According to ML-r²SCAN+rVV10, BSiAlON glass (19.9 at.% B, 12 at.% Si, 9.5 at.% Al, 39.2 at.% O and 19.3 at.% N) (remark: a learned potential made the glass) has a Young's modulus (Y) of 95 GPa.